# Output of a DFT surrogate (not simulated directly)

Formula & Symmetry & Case & Functional & Surface energy [J/m²] \\
\hline
Ba15MnO4F24 & Cm & (20-3) surface & ML-r²SCAN & 0.39 \\
tetragonal copper(II) telluride(100) slab & P4_2/m & - & ML-r²SCAN & 0.16 \\
orthorhombic SnInAu2(001) slab & Pmmn & - & ML-r²SCAN & 0.65 \\
Ir2HfSi & Pnma & (001) surface & ML-r²SCAN & 2.32 \\